Estimates, from a fitted model

For each compound: ML-estimated electronic dielectric constant; ML-estimated thermal conductivity [W m⁻¹ K⁻¹]
La3CaGaS7: 6.0 1.06
P0.94Bi0.06F5: 1.73 1.62
Y(BO2)3: 3.09 7.7
AgP3: 11.4 2.52
Pb1.83Mg0.8Nb1.2O6.39: 5.5 1.22
CsGe2Br8Cl: 3.38 0.445
Na2Ga6Fe3TeS12: 5.5 1.80
K4Pd3Te8S24: 7.4 1.14